Calculated results with some random noise added

According to approximate HSE06, C on N's site next to O on N's site in wurtzite AlN in P63mc has a binding energy ((C_N-O_N)^+2 from C_N^+1 + O_N^+1, energy cost of separating the pair) of -0.18 eV.
According to approximate HSE06, the H-Ti pair (H_i–Ti_Hf) in o-HfO2 in Pca21, orthorhombic has an ε(-2/0) − E_v of 4.1 eV.
At the approximate HSE06 level, Hf migration by the interstitial mechanism in SiO2 in P3221 (α-quartz, charge +2) (remark: The lowest form's or the saddle's largest moves, in the smaller cell and then in HSE06, add up to over 0.8 Å, so HSE06's value is less sure; At the highest saddle the closed shell isn't the lowest electronic state) shows a [0 0 1] migration barrier of 1.42 eV.
According to approximate HSE06, the Ge-Ca pair (GeGa–CaGa) in β-Ga2O3 in C2/m, monoclinic has a binding energy (Fermi level at the conduction band minimum, energy cost of separating the pair) of 0.76 eV.
According to approximate HSE06, the vacancy-P pair (VO–PGe) in alpha-quartz GeO2 in P3121, trigonal (remark: P_Ge–v_O(0) is lower with its parts further apart) has an E_c − ε(0/+1) of 0.95 eV.
According to approximate HSE06, F on O's site next to Zr on Al's site in α-Al2O3 in R-3c has an ε(-1/0) − E_v of 7.26 eV.
According to approximate HSE06, F on O's site next to F on O's site in cubic Sc2O3 in Ia-3 has an ε(0/+2) − E_v of 5.19 eV.
At the approximate HSE06 level, In on Si's site next to Pt on Si's site in diamond cubic Si in Fd-3m shows a binding energy (Fermi level in the middle of the gap, energy cost of separating the pair) of 1.27 eV.
According to approximate HSE06, the F-Be pair (F_i–Be_Si) in 4H-SiC (remark: Be_Si–F_i can rearrange into a lower defect) has a binding energy ((Be_Si-F_i)^0 from Be_Si^-1 + F_i^+1, energy cost of separating the pair) of 2.36 eV.
At the approximate HSE06 level, the S-Mg pair (SN–MgGa) in wurtzite GaN in P63mc, hexagonal shows a binding energy (Fermi level at the conduction band minimum, energy cost of separating the pair) of 0.91 eV.
According to approximate HSE06, the vacancy-Si pair (VO–SiIn) in bixbyite In2O3 in Ia-3, cubic has a binding energy ((Si_In-Va_O)^+3 from Si_In^+1 + Va_O^+2, energy cost of separating the pair) of 0.72 eV.
At the approximate r2SCAN level, Zr hopping between interstitial positions in tetragonal SnO in P4/nmm, tetragonal (q = +2) (remark: In r2SCAN a form with the displaced host atom further from the guest, or the host further rearranged, lies up to 0.6 eV below the lowest compact form; The lowest form's or the saddle's largest moves, in the smaller cell and then in HSE06, add up to over 0.8 Å, so HSE06's value is less sure) shows a ΔE_m for migration in the (0 0 1) plane of 2.13 eV.
According to approximate HSE06, the vacancy-La pair (VO–LaHf) in HfZrO4 in Pc, monoclinic (atomically ordered alloy) has a binding energy ((La_Hf-Va_O)^0 from La_Hf^-1 + Va_O^+1, energy cost of separating the pair) of 0.99 eV.
According to approximate HSE06, the P-F pair (PSi–FO) in zircon-type HfSiO4 (remark: some electrons of F_O–P_Si(-6) may be the host's own; F_O–P_Si(-6) may not be converged; the host may rearrange around F_O–P_Si(-6); the host may rearrange around F_O(-1); some electrons of P_Si(-5) may be the host's own; P_Si(-5) may not be converged) has a binding energy (Fermi level at the conduction band minimum, energy cost of separating the pair) of 1.22 eV.
At the approximate HSE06 level, the H-H pair (H_i–H_i) in cubic ZnS shows an ε(0/+2) − E_v of 0.57 eV.
At the approximate HSE06 level, the vacancy-N pair (VAl–NO) in rhombohedral perovskite LaAlO3 (remark: the host may rearrange around N_O–v_Al(+4); the host may rearrange around v_Al(+1)) shows a binding energy ((N_O-Va_Al)^+4 from N_O^+3 + Va_Al^+1, energy cost of separating the pair) of 7.21 eV.